# Estimates from a network trained on simulations for real and hypothetical materials (not calculations)

| Crystal | Symmetry | Theory | Static dielectric constant ε0 |
|---|---|---|---|
| ScHfTaO6 (scandium hafnium tantalum oxide) | P212121 | ML-HSE06 hybrid DFT | 28 |
| Ta2O5 (tantalum oxide) | Pmma | ML-r2SCAN meta-GGA | 40 |
| SrCuAs (strontium copper arsenide) | P63/mmc | ML-r2SCAN meta-GGA | 19 |
| NaInP2O7 | P21 | ML-HSE06 hybrid DFT | 7 |
| Na3Sc(AlO3)2 | P21/c | ML-r2SCAN meta-GGA | 10 |
| Na4Sc6Si2O15 | P3221 | ML-r2SCAN meta-GGA | 16 |
| Cs2BeP2O7 | C2/c | ML-r2SCAN meta-GGA | 6.3 |
| PrAg3Se3 (praseodymium silver selenide) | P1 | ML-r2SCAN and r2SCAN+rVV10 | 17 |
| CsB3Se5 | P21 | ML-r2SCAN meta-GGA | 7 |
| SrMnO2Cl | P3m1 | ML-HSE06 hybrid DFT | 9 |
| Sr3BeAl8Si4O24 | P-1 | ML-r2SCAN and r2SCAN+rVV10 | 8 |
| SrCaAgF5 (strontium calcium silver fluoride) | P21/c | ML-r2SCANh | 8 |
| Bi2Te3 (bismuth telluride) | P31m | ML-HSE06+D3 | 60 |
| NbO(PO4) | Cc | ML-r2SCAN meta-GGA | 13 |
| Bi3ScTa12O36 (bismuth scandium tantalum oxide) | Cm | ML-r2SCANh | 52 |
| K2PbCdO4 | P2/m | ML-r2SCANh | 12 |
| MgGaAlS4 (magnesium gallium aluminum sulfide) | Imma | ML-HSE06 hybrid DFT | 11 |
| BaNdAg7Te4S2 | P-1 | ML-r2SCAN and r2SCAN+rVV10 | 19 |
| MnPdTaO6 | Pc | ML-r2SCAN+U and HSE06 | 26 |
| ordered SrTe0.25Se0.75 | R-3m | ML-r2SCAN and r2SCAN+rVV10 | 10 |
| Cr8Hf7ZrF48 (chromium hafnium zirconium fluoride) | I4/mmm | ML-r2SCAN+rVV10 and HSE06 | 5.9 |
| LiReO4 (lithium rhenium oxide) | I41/a | ML-r2SCANh | 7 |
| CaTiBi3SbF20 | R-3m | ML-r2SCAN and HSE06 | 13 |
| NiICl | C2/m | ML-r2SCAN+U+rVV10 and PBEsol+U | 7 |
| BaSr7Ta32O88 (barium strontium tantalum oxide) | P312 | ML-r2SCAN meta-GGA | 21 |
| Ba9Sn4O (barium tin oxide) | I4/m | ML-r2SCAN meta-GGA | 36 |
| ordered ZnTe0.75Se0.25 | R3m | ML-r2SCAN and r2SCAN+rVV10 | 10 |
| RbTl6Cu2SBr7 | Cmcm | ML-r2SCAN meta-GGA | 21 |
| VO(TeO3)·F2O | P-1 | ML-r2SCAN+U+rVV10 and HSE06 | 12 |
| Rb2Cd3O4 (rubidium cadmium oxide) | Cm | ML-PBEsol+U | 13 |
| In4SnO7 (indium tin oxide) | Pmn21 | ML-r2SCANh | 11 |
| HgGaAlSe4 (mercury gallium aluminum selenide) | I-4 | ML-r2SCAN meta-GGA | 12 |